Surrogate-model predictions

Q: What does ML-hybrid DFT (HSE06) give for a N–Mn defect pair (N(O)–Mn(Ti)) in anatase (TiO2)?
A: The binding energy E_b ((Mn(Ti)–N(O)) (q = -1) formed from Mn(Ti) (q = 0) + N(O) (q = -1), > 0 is attractive) is 0.08 eV.

Task: estimate the ML-hybrid DFT (HSE06) result for a Cr–Hf defect pair (Cr(i)–Hf(Ca)) in cubic CaF2.
Answer: binding energy E_b ((Hf(Ca)–Cr(i)) (q = +2) formed from Hf(Ca) (q = +2) + Cr(i) (q = 0), > 0 is attractive) 0.75 eV

Task: estimate the ML-predicted hybrid DFT (HSE06) result for a Li–Nb defect pair (Li(i)–Nb(Hf)) in m-HfO2 (remark: shallow levels aren't counted).
Answer: (0/-) thermodynamic transition level above the valence band edge 5.6 eV

Task: estimate the ML-predicted DFT (r2SCAN) result for diffusion of Si-site Co via Si vacancies in 3C-SiC in F-43m, no. 216 (charge state -1).
Answer: migration barrier 4.09 eV